| formula | space group | method | Pugh's ratio B/G |
|---|---|---|---|
| CaGeO<sub>4</sub> | Cmcm, No. 63 | ML-r2SCAN+rVV10 | 2.32 |
| lanthanum manganese gallium oxide LaMn<sub>3</sub>Ga<sub>4</sub>O<sub>12</sub> | Im-3, No. 204 | ML-r2SCAN+U | 1.94 |
| VMo | P4/nmm | ML-r2SCAN | 3.12 |
| RaCrSbO6 | P312 | ML-r2SCAN+U | 2.58 |
| ordered PtGe<sub>0.5</sub>Si<sub>0.5</sub> | I-42d, No. 122 | ML-r2SCAN | 3.06 |
| yttrium ruthenium iridium germanide YRuIrGe<sub>2</sub> | I-4m2, No. 119 | ML-r2SCAN | 1.94 |
| Pt-Ag-Au compound Pt<sub>2</sub>AgAu | P4mm, No. 99 | ML-r2SCAN | 3.90 |
| TiNiIr | P21/m | ML-r2SCAN | 2.60 |
| lithium mercury tin phosphide LiHgSn<sub>2</sub>P<sub>2</sub> | P-3m1, No. 164 | ML-r2SCAN | 2.20 |
| Co-Ir-Al compound CoIrAl<sub>2</sub> | Fm-3m, No. 225 | ML-r2SCAN | 1.88 |
| Ca-Zn-Tl compound CaZnTl | P6<sub>3</sub>/mmc, No. 194 | ML-r2SCAN | 1.53 |
| MgB<sub>2</sub>IrO<sub>6</sub> | R3, No. 146 | ML-r2SCAN | 2.20 |
| Pt<sub>3</sub>La<sub>2</sub>SiGe<sub>4</sub> | P-4m2, No. 115 | ML-r2SCAN | 3.02 |
| europium yttrium niobium oxide EuY<sub>3</sub>Nb<sub>4</sub>O<sub>16</sub> | C2/m, No. 12 | ML-r2SCAN+U | 2.41 |
| copper hafnium cobalt sulfide CuHfCoS<sub>4</sub> | Imma, No. 74 | ML-r2SCAN | 2.23 |
| Hf2Ga3Re3 | Pmmm | ML-r2SCAN | 2.35 |